Machine-learning estimates for possibly hypothetical materials (not first-principles results)

La3Nb5MoO18 in P-1 / ML-PBEsol / predicted band gap: 0.00 eV
Rb2AgP in Cmcm / ML-r²SCAN / predicted band gap: 1.38 eV
Mg13Sc3 in Amm2 / ML-r²SCAN / predicted band gap: 0.00 eV
Ca8Ag2Bi in C2/m / ML-r2SCAN+rVV10 / predicted band gap: 0.00 eV
Cu9Sn2Zn in P4/mmm / ML-r²SCAN / predicted band gap: 0.00 eV
Co11FeH7 in P2_1/m / ML-r²SCAN / predicted band gap: 0.00 eV
Ir2Y5 in P-31m / ML-r²SCAN / predicted band gap: 0.00 eV
B3H12Y in P-4m2 / ML-r²SCAN / predicted band gap: 5.35 eV
NaSrAsS4 in Ama2 / ML-r2SCAN+rVV10 / predicted band gap: 2.17 eV
Al3CdNa2Te6 in R-3m / ML-r2SCAN+rVV10 / predicted band gap: 0.00 eV
Ir2La3Rh in Cmmm / ML-r²SCAN / predicted band gap: 0.00 eV
B18C2Ti11 in P4/mmm / ML-r²SCAN / predicted band gap: 0.00 eV
Cu3Fe4Ga4Ir9 in Pnc2 / ML-r²SCAN / predicted band gap: 0.00 eV
CHf3O in R3m / ML-r²SCAN / predicted band gap: 0.00 eV
Ba6S3Se2Te in C2/m / ML-r2SCAN+rVV10 / predicted band gap: 2.06 eV
Nb4CuZnC2 in P-6m2 / ML-r²SCAN / predicted band gap: 0.00 eV